Estimates, from a fitted model

ML-estimated band gap energy [eV]
Ca₂AlNiBrO₄: 3.25
CsTmCdSe₃: 2.53
P₃Y₂O₉: 7.08
Ca₅MgS₆: 4.33
CeCsGeSe4: 2.15
CsYCdS3: 3.25
LaCd₄B₃O₁₀: 3.75
Sn0.15Te0.11Pb0.89Se0.85: 0.14
orthorhombic HgBr₁.₄I₀.₆ (Cmc2₁, No. 36): 3.05
CsCeCdS₃: 2.67
RbLaNb₂O₇: 3.47
P6322 V3Ni0.94Pt0.06S6: 0.13
Pr(InTe₂)₃: 0.63
Cu₁.₉₅Zn₁.₁Sn₀.₉₆Se₃.₉₆S₀.₀₄: 1.02
P21/c Cs2Pt3S4I3: 1.66
TiCuN₂: 0.97
Na₂TiO₃: 4.18
La₄Zn₃Si₃S₆O₉: 3.96
Ga₀.₄₈Sb₁.₅₂S₀.₁₅: 0.65
LiNi₀.₂₆Mn₁.₇₄O₄: 1.37
LiBi3Se5: 0.37
Cs₂V₄O₁₁: 2.10
Al₀.₉₂In₀.₀₈As₀.₇₅P₀.₂₅: 2.18
Cs₀.₉₄Rb₀.₀₆NbWO₆: 3.44